Estimates for ideal, clean interfaces

Formula  Functional  Remark  Ideal work of separation [J/m^2]
Pnma Sb2Se3(100) on Fm-3m K2O(111)  ML-predicted r2SCAN+rVV10  -  0.27
orthorhombic BaPd(010)/trigonal SrMg2Sb2(10-11) stack  ML-predicted r2SCAN+rVV10  this method failed a lab check: work of separation  0.8
Hf(0001) on NaF(110) (rock salt structure)  ML-predicted r2SCAN+rVV10  this method failed a lab check: a work of adhesion's change between two substrates  0.93
P63/mmc Zr3Al3C5(0001) on Fm-3m YB12(111)  ML-predicted r2SCAN+rVV10  -  3.16
P42/mnm MoO2(100) on Fm-3m CrN(100)  ML-predicted r2SCAN+rVV10  this method failed a lab check: work of separation  0.94
P-6m2 WC(10-11) on P63/mmc Ti2AlN(0001)  ML-predicted r2SCAN+rVV10  -  5.02
face-centered cubic Pb(100)/trigonal CdAs2O6(10-10) stack  ML-predicted r2SCAN+rVV10  this method failed a lab check: work of separation  1
rhombohedral LiPb(01-12)/ferroelectric orthorhombic HfO2(110) stack  ML-predicted r2SCAN+rVV10  this method failed a lab check: work of separation  1.59
tetragonal PaAs2(001)/stannite-type Cu2CdSnTe4(001) stack  ML-predicted r2SCAN+rVV10  this method failed a lab check: work of separation  0.66
orthorhombic FeAl3Si2(001)/tetragonal ZnGa2Te4(100) stack  ML-predicted r2SCAN+rVV10  this method failed a lab check: work of separation  1.2
cubic ScPt3(100)/cubic Ir(111) stack  ML-predicted r2SCAN+rVV10  -  4.54
trigonal BaZnO2(01-12)/cubic BaSnO3(110) stack  ML-predicted r2SCAN+rVV10  -  2.13
cubic MgAu(110)/tetragonal BaTiO3(110) stack  ML-predicted r2SCAN+rVV10  this method failed a lab check: work of separation  1.15
I-43d Cu15Si4(110) on Pm-3m MgAu(110)  ML-predicted r2SCAN+rVV10  -  2.48
face-centered cubic Pt(100)/tetragonal CoPt(001) stack  ML-predicted r2SCAN+rVV10  -  4.67
cubic MgAu(100)/cubic TmAu(100) stack  ML-predicted r2SCAN+rVV10  -  2.78
orthorhombic CaSnO3(010)/orthorhombic BaMgF4(010) stack  ML-predicted r2SCAN+rVV10  -  0.78
rhombohedral Ni3C(01-12)/cubic TbHg(111) stack  ML-predicted r2SCAN+rVV10  -  3.63
cubic LaB6(111)/trigonal HfSe2(0001) stack  ML-predicted r2SCAN+rVV10  this method failed a lab check: work of separation  0.45
cubic Ta3Al2C(100)/hexagonal TiB2(10-12) stack  ML-predicted r2SCAN+rVV10  -  4.34
face-centered cubic Pt(111)/cubic TaIr3(111) stack  ML-predicted r2SCAN+rVV10  -  5.25
Ag(111)/Sn-terminated CaSnO3(010) interface  ML-predicted r2SCAN+rVV10  this method failed a lab check: a work of adhesion's change between two substrates  1.22
Ni(001)/Si-terminated W5Si3(110) interface  ML-predicted r2SCAN+rVV10  this method has passed no lab check, and failed one on pairs that react  4.51
cubic TbHg(111)/cubic antiperovskite Na3OCl(100) stack  ML-predicted r2SCAN+rVV10  this method failed a lab check: work of separation  1.76
tetragonal CuInSe2(101)/rhombohedral SrCN2(11-20) stack  ML-predicted r2SCAN+rVV10  -  1.1
Mn5Si3-type Y5Si3(10-10)/cubic GaSb(110) stack  ML-predicted r2SCAN+rVV10  this method failed a lab check: work of separation  2
monoclinic NbTe2(20-1)/hexagonal Ti(0001) stack  ML-predicted r2SCAN+rVV10  -  2.21
W(110)/MoN(0001) interface  ML-predicted r2SCAN+rVV10  this method has passed no lab check, and failed one on pairs that react  4.92
tetragonal Ba2SnO4(001)/spinel ZnRh2O4(100) stack  ML-predicted r2SCAN+rVV10  -  1.7
cubic TbHg(110)/L12 ThRh3(111) stack  ML-predicted r2SCAN+rVV10  -  3.05
trigonal ZrTe2(0001)/trigonal SrMg2As2(10-11) stack  ML-predicted r2SCAN+rVV10  this method failed a lab check: work of separation  0.43
orthorhombic AuSn4(010)/cubic YZn(100) stack  ML-predicted r2SCAN+rVV10  -  2.45